## BiZrO4 in C2/c, #15, neutral zirconium-site vacancy (V(Zr)), in the zirconium-rich limit
ML-r2SCAN results
E_form: 13.23 eV

## Au5Pd4Mn in P4/mmm, neutral Mn vacancy, Mn-rich
ML-r2SCAN results
E_form: 1.83 eV

## AcZr2N3 in P-3m1, neutral N vacancy, N-rich
ML-r2SCAN results
E_form: 3.61 eV

## TiSc2Na2S6 in C2/m, #12, neutral sodium-site vacancy (V(Na)), in the sodium-rich limit
ML-r2SCAN+rVV10 results
E_form: 3.43 eV